Estimated by a model fitted to DFT

1. P42/nmc Nb4O5(100) on I41/amd YSi2(001): ML-predicted r2SCAN+rVV10 work of separation W_sep 2.79 J m⁻²
2. Ca(111) on Y2Si2O7(111) (thortveitite structure): ML-predicted r2SCAN+rVV10 (remark: this method failed a lab check: a work of adhesion's change between two substrates) work of separation W_sep 1.38 J m⁻²
3. hexagonal InGaO3(0001)/trigonal SrMg2Bi2(10-11) junction: ML-predicted r2SCAN+rVV10 work of separation W_sep 1.26 J m⁻²
4. B2 PrMg(100)/tetragonal Cu2ZnSiTe4(001) junction: ML-predicted r2SCAN+rVV10 (remark: this method failed a lab check: work of separation) work of separation W_sep 2.22 J m⁻²